Estimated by a model fitted to DFT

{"formula": "molybdenite (MoS2)", "sg": "P63/mmc", "case": "vacancy on the Mo sublattice with the Cu_Mo substitutional defect as its nearest neighbour", "xc": "estimated HSE06", "binding energy (Fermi level at the valence band's top) [eV]": 1.57}
{"formula": "4H-SiC", "case": "first-neighbour pair formed by P on the Si sublattice and one Ni atom in an interstitial position", "xc": "ML-predicted HSE06", "pair binding energy (P_Si(+1) + Ni_i(0) → P_Si–Ni_i(+1)) [eV]": 0.13}
{"formula": "germanium", "case": "carbon interstitial paired with an O_i interstitial", "xc": "surrogate HSE06", "binding energy with the Fermi level at the conduction band's bottom [eV]": 1.18}
{"formula": "wurtzite GaN", "case": "W_Ga-F_i complex", "xc": "ML-predicted HSE06", "remark": "shallow levels aren't counted", "transition level below conduction band (+2/+1) [eV]": 1.58}
{"formula": "diamond cubic Si", "sg": "Fd-3m", "case": "complex of Co at an interstitial site and a single Cu interstitial at nearest-neighbour separation", "xc": "ML-predicted HSE06", "fixed-charge binding energy for Co_i(+1) + Cu_i(0) → Co_i–Cu_i(+1) [eV]": 0.29}
{"formula": "GaP", "sg": "F-43m", "case": "P-site F with an adjacent P vacancy in charge state +3, zinc-blende", "xc": "ML-estimated r2SCAN", "long-range migration barrier [eV]": 2.47}
{"formula": "Cu2O", "sg": "Pn-3m", "case": "H interstitial directly beside an extra Mn atom between lattice sites", "xc": "surrogate HSE06", "remark": "shallow levels aren't counted", "(+2/+1) level measured from the valence band maximum [eV]": 0.13}
{"formula": "monoclinic ZrO2", "case": "Ba-on-Zr substitution and an interstitial Be atom on neighbouring sites", "xc": "ML-predicted HSE06", "remark": "shallow levels aren't counted", "transition level for +2/0 relative to the VBM [eV]": 1.18}